Rough figures, taken from calculations and perturbed at random

approximate HSE06 predicts that F substituting for O paired with a H interstitial in monoclinic ZrO2 has a binding energy at E_F = the host's own trapped hole's level of 0.46 eV. approximate HSE06 predicts that a P_N substitution paired with the Ga vacancy in hexagonal GaN (remark: P_N–v_Ga can rearrange into a lower defect) has an energy gain upon P_N(0) + v_Ga(-1) → P_N–v_Ga(-1) of 2.58 eV. approximate HSE06 gives substitutional N on the O sublattice next to a vacancy on the O site in polar orthorhombic HfO2 (remark: the host may rearrange around N_O–v_O(+7); N_O–v_O(+7) may not be converged; the host may rearrange around N_O(+5); N_O(+5) may not be converged; a level of N_O–v_O may be missing) a binding energy (attraction positive) for N_O(+5) + v_O(+2) → N_O–v_O(+7) of -1.16 eV.